Estimates, from a fitted model

For each compound: ML-estimated Debye θ [K]; ML-estimated thermal conductivity λ [W/(cm K)]
Al₀.₃Sn₀.₇N = 436 0.11
Sr₂CuTe₀.₀₇W₀.₉₃O₆ = 362 0.025
K₃Cu₂SbO₆ (C2/m, #12) = 358 0.025
HfNiZn = 291 0.14
Co6Ni6C = 425 0.31
CaPt₁₃ = 243 0.38
FeSb₆Ir (Im3̄, #204) = 261 0.040
LuO = 349 0.26
Ti₅.₁₀₈Ge₂.₁₄₃₃Si₀.₀₂₁₆Ag₀.₇₂₇ = 398 0.063
NbCo₂B₂ = 611 0.29
CeP₁₂Pd₄ = 405 0.057
WP₁.₇₈S₀.₂₂ = 480 0.10
PrFeAsO₀.₈F₀.₂ = 311 0.027
SrPt₅As₃ = 209 0.10
Eu3GaN (Pm-3m) = 228 0.022
CoAs₆Pb₄Se₁₄ = 168 0.0060
Pd(P₂Cu₃)₂ = 286 0.16
ZnNb₂Mo = 366 0.27
Ca₀.₅Sr₀.₅Pd₃P (I4₁md, #109) = 227 0.14
Si₂Ru = 600 0.17
CoCl₂O₂ (Immm, #71) = 283 0.036
RbSe = 150 0.008
Ba₂Si₅BiGa = 270 0.060
Ba₀.₅₂Sr₀.₄₈LaNiO₄ = 368 0.033
SrPPt₂.₁₄Pd₀.₈₆ = 196 0.14
Na₅Pb₂O₆ (P3̄1m, #162) = 327 0.027
O8PtSr2Zr2 = 443 0.026
Mn₃Te₃Si₄O₂₀ = 503 0.043
YCr₂Cu₂Se₂O₄ = 305 0.019
RhIO = 195 0.067
HfTi₂ = 286 0.18
Ta₅Te₃ = 198 0.075